# Values estimated by a neural network for known or invented materials (not simulated directly)

Zr$_{3}$N/amorphous HfSiO$_{4}$ stack
functional: ML-r2SCAN
remark: a learned potential made the glass; this method failed a lab check
effective work function: 3.90 eV